Estimated by a model fitted to DFT

α-GaN, single F atom replacing N next to the Cl interstitial
functional: estimated HSE06
binding energy associated with F_N(+2) + Cl_i(+1) → F_N–Cl_i(+3): -0.68 eV

C [Fd-3m], Se on C's site next to Si on C's site
functional: estimated HSE06
binding energy for E_F pinned at mid-gap: -0.85 eV

β-Ga2O3, B on Ga's site next to Fe on Ga's site
functional: ML-HSE06
neutral complex dissociation energy: 0.08 eV

Al2O3 [R-3c], Sr migration by the vacancy mechanism, corundum, on Al's site, paired with a vacancy of Al, charge -4
functional: estimated HSE06
hopping barrier for long-range diffusion: 2.66 eV

diamond cubic Si, pair made of a vanadium interstitial and a Mn interstitial
functional: ML-HSE06
binding energy (positive if they attract) (Mn_i(0) + vanadium_i(+1) → Mn_i–vanadium_i(+1)): 1.11 eV

HfO2, +2 state of the interstitial Ag atom, polar orthorhombic
functional: surrogate r2SCAN
diffusion barrier: 1.67 eV

wurtzite AlN, one P atom in place of a host N atom paired with substitutional As on the N site at nearest-neighbour distance
functional: ML-estimated HSE06
defect-pair binding energy for As_N(+2) + P_N(+1) → As_N–P_N(+3): 0.96 eV

4H-SiC, one Sc atom in place of a host Si atom paired with Cd occupying one C site at nearest-neighbour distance
functional: estimated HSE06
binding energy associated with Cd_C(-1) + Sc_Si(-1) → Cd_C–Sc_Si(-2): 0.01 eV

hexagonal La2O3, complex of the C_La substitutional defect and a single O interstitial at nearest-neighbour separation
functional: surrogate HSE06
remark: shallow levels aren't counted
depth of the +2/+1 level below the CBM: 4.26 eV

α-quartz GeO2 [P3121], Y_Ge substitutional defect adjacent to Cl substituting for O
functional: ML-predicted HSE06
pair binding energy for a Fermi level at the conduction band's bottom: 1.04 eV

diamond-cubic Ge [Fd-3m], single C interstitial immediately neighbouring substitutional Zn on the Ge site
functional: estimated HSE06
fixed-charge binding energy for Zn_Ge(-2) + C_i(+1) + h⁺ → Zn_Ge–C_i(0): 1.38 eV

zinc-blende GaAs, single Mn interstitial and a single Sb atom replacing Ga on neighbouring sites
functional: estimated HSE06
remark: shallow levels aren't counted
transition level below conduction band (+3/+2): 1.08 eV

HfZrO4 [Pc], Na_Hf substitution paired with substitutional Ti on the Zr sublattice, an ordered alloy
functional: ML-predicted HSE06
binding energy of the -3 complex: 0.34 eV

HfSiO4 [I41/amd], Nb(i) in charge state +3, zircon-type
functional: ML-estimated r2SCAN
energy barrier for diffusion (excluding formation): 0.61 eV

low quartz (SiO2), C_Si substitution paired with Nb at a Si site
functional: estimated HSE06
binding energy (positive if they attract) (C_Si(0) + Nb_Si(0) → C_Si–Nb_Si(0)): 0.98 eV